Rough figures, taken from calculations and perturbed at random

Within approximate r2SCAN, diffusing K interstitials carrying total charge +1 in TiO2 (anatase) is found to have an energy barrier for diffusion (excluding formation) (in all three dimensions) of 0.91 eV.
Within approximate HSE06, a V_S vacancy in sphalerite (ZnS) is found to have a transition level above valence band (+2/0) of 1.72 eV.